Surrogate-model predictions for materials that may not exist:

ML-r2SCAN+rVV10 gives triclinic Na$_{2}$SnPbS$_{7}$ in P-1 a total (electronic + ionic) dielectric constant of 15.5.
ML-DFT-r2SCAN predicts that MgGa2Te4 in P4122 has a total (electronic + ionic) dielectric constant of 13.7.
ML-r2SCANh gives monoclinic Ba$_{3}$PrSnRu$_{2}$O$_{11}$ in P2$_{1}$ a total (electronic + ionic) dielectric constant of 23.4.
ML-r2SCANh gives tetragonal AgMg$_{2}$GaSe$_{4}$ in I-4 a total (electronic + ionic) dielectric constant of 7.8.
ML-DFT-r2SCAN gives orthorhombic KIOF$_{4}$ in Pnma a total (electronic + ionic) dielectric constant of 5.30.
ML-DFT-r2SCAN gives Be5SiC2N2 in Pmmn a total (electronic + ionic) dielectric constant of 15.1.
ML-DFT-r2SCAN gives Sr17LaCoTi6Ge2O36 in I4mm a total (electronic + ionic) dielectric constant of 44.3.
ML-r2SCAN and HSE06 predicts that monoclinic AgMgF$_{4}$ in P2$_{1}$/c has a total (electronic + ionic) dielectric constant of 6.16.